Properties predicted by machine learning for known or invented materials

Y6Co2Cu (Immm)
functional: ML-r²SCAN
reflectance (633 nm): 56 %

Sc₅TaC₄ (No. 12)
functional: ML-r²SCAN
reflectance (633 nm): 47 %

TaCoCuRh (Pmmm)
functional: ML-r²SCAN
reflectance (633 nm): 62 %

Ba₇Ca₂Al₃Rh (No. 84)
functional: ML-r²SCAN
reflectance (633 nm): 51 %

Th₁₂ZnIn₂Si₆Ru₃ (No. 194)
functional: ML-r²SCAN
reflectance (633 nm): 57 %

LaP₆Cu₂ (No. 123)
functional: ML-r²SCAN
reflectance (633 nm): 43 %

Mg₅Rh₄Pt (No. 123)
functional: ML-r²SCAN
reflectance (633 nm): 63 %

Mg₇Sb₆ (No. 166)
functional: ML-r²SCAN
reflectance (633 nm): 41 %